# Machine-learning estimates for known or invented materials (not simulated directly)

ML-r2SCAN+U gives La7Cu4BiRh4O24 (R-3m, no. 166) a transport spin polarisation of -93 %. ML-r2SCAN meta-GGA gives Ti2NbFe4B6Ir2 (Fddd, no. 70) a transport spin polarisation of 5 %. ML-r2SCAN meta-GGA predicts that CrCu3Co4 (Cmc21) has a transport spin polarisation of 35 %. ML-r2SCAN+U gives Rb3Ag2CoF9 (C2/m, no. 12) a transport spin polarisation of 100 %. ML-r2SCAN meta-GGA gives Be3Cr3Fe3RuRh6 (R3m, no. 160) a transport spin polarisation of 19 %. ML-r2SCAN meta-GGA gives SiNi6Ag (P4/mmm, no. 123) a transport spin polarisation of 31 %. ML-r2SCAN meta-GGA predicts that CsEuF3 (Pm-3m, no. 221) has a transport spin polarisation of 94 %. ML-r2SCAN meta-GGA predicts that VScPt2 (P4/mmm) has a transport spin polarisation of -5 %. ML-r2SCAN+rVV10 predicts that KAgMnTe3 (P2_1/m, no. 11) has a transport spin polarisation of 43 %. ML-r2SCAN meta-GGA gives ScMn3Si (P2_1/m, no. 11) a transport spin polarisation of 8 %. ML-r2SCAN meta-GGA predicts that NaFe3HgPt2Au2 (C2/m) has a transport spin polarisation of 57 %. ML-r2SCAN meta-GGA gives CsPtMoO6 (P312) a transport spin polarisation of -96 %. ML-r2SCAN meta-GGA predicts that BaCoC2 (Cc, no. 9) has a transport spin polarisation of -16 %. ML-r2SCAN meta-GGA gives Sc4NbCo5 (P4/mmm) a transport spin polarisation of 41 %. ML-r2SCAN+rVV10 gives Nd5CuP3 (P6_3/mcm, no. 193) (remark: 4f moments left out) a transport spin polarisation of 6 %. ML-r2SCAN meta-GGA gives Pd5NiFe4 (P4/mmm, no. 123) a transport spin polarisation of 51 %.